Properties predicted by machine learning for known or invented materials (not simulated directly).

When the junction between In0.5Ga0.5As and ZnTe, strained to In0.75Al0.25As (001) is calculated with ML-HSE06 with spin–orbit coupling (remark: this method failed a lab check), the electron barrier from the first layer into the second is 1.4 eV.
We ran ML-HSE06 with spin–orbit coupling on In0.3125Al0.6875As0.875Sb0.125/In0.25Al0.75P0.5Sb0.5 on InP(110) (remark: this method failed a lab check) and found that its electron barrier from the first layer into the second is 0.1 eV.
When Si0.6875Ge0.3125/Hg0.375Zn0.625S on Si0.6875Ge0.3125(001) is calculated with ML-HSE06 with spin–orbit coupling (remark: this method failed a lab check), the electron barrier from the first layer into the second is -0.3 eV.
When Zn0.5Mg0.5Se0.75Te0.25/In0.5Al0.375Ga0.125As on In0.375Ga0.625As(001) is calculated with ML-HSE06 with spin–orbit coupling (remark: this method failed a lab check), the electron barrier from the first layer into the second is -0.4 eV.
When ZnSe/In0.125Al0.875As0.9375Sb0.0625 on In0.25Ga0.75As(001) is calculated with ML-HSE06 with spin–orbit coupling (remark: this method failed a lab check), the electron barrier from the first layer into the second is 0.3 eV.
We ran ML-HSE06 with spin–orbit coupling on the junction between ZnSe0.875Te0.125 and In0.5625Al0.4375As, strained to In0.75Al0.25As (001) (remark: this method failed a lab check) and found that its electron barrier from the first layer into the second is -0.1 eV.
When the junction between In0.125Al0.25Ga0.625N and GaN, strained to AlN (0001) is calculated with ML-HSE06 with spin–orbit coupling (remark: this method failed a lab check), the electron barrier from the first layer into the second is 0.1 eV.
When GaSb/InAs0.125P0.3125Sb0.5625 on GaAs(001) is calculated with ML-HSE06 with spin–orbit coupling (remark: this method failed a lab check), the electron barrier from the first layer into the second is -0.5 eV.
We ran ML-HSE06 with spin–orbit coupling on the junction between In0.1875Ga0.8125Sb and MgSe0.75Te0.25, strained to ZnTe (001) (remark: this method failed a lab check) and found that its electron barrier from the first layer into the second is 0.5 eV.
We ran ML-HSE06 with spin–orbit coupling on AlAs0.375P0.625/Hg0.25Mg0.75S on GaSb(110) (remark: this method failed a lab check) and found that its electron barrier from the first layer into the second is -0.1 eV.
We ran ML-HSE06 with spin–orbit coupling on the junction between Zn0.375Cd0.625Se and AlAs0.25Sb0.75, strained to InSb (001) (remark: this method failed a lab check) and found that its electron barrier from the first layer into the second is 0.8 eV.
We ran ML-HSE06 with spin–orbit coupling on the junction between Zn0.3125Mg0.6875Te and MgTe, strained to GaSb (001) (remark: this method failed a lab check) and found that its electron barrier from the first layer into the second is 0.1 eV.
When the junction between In0.5625Al0.4375As0.25P0.75 and In0.625Ga0.375As0.125P0.875, strained to ZnSe0.25Te0.75 (001) is calculated with ML-HSE06 with spin–orbit coupling (remark: this method failed a lab check), the electron barrier from the first layer into the second is -0.4 eV.
We ran ML-HSE06 with spin–orbit coupling on ZnS0.6875Se0.3125/InP on InP(001) (remark: this method failed a lab check) and found that its electron barrier from the first layer into the second is -0.3 eV.
We ran ML-HSE06 with spin–orbit coupling on the junction between InAs0.9375P0.0625 and ZnSe0.4375Te0.5625, strained to InAs (001) (remark: this method failed a lab check) and found that its electron barrier from the first layer into the second is 1.1 eV.
We ran ML-HSE06 with spin–orbit coupling on the junction between Ge and GaAs0.8125P0.0625Sb0.125, strained to Al0.9375Ga0.0625As (110) (remark: this method failed a lab check) and found that its electron barrier from the first layer into the second is 0.0 eV.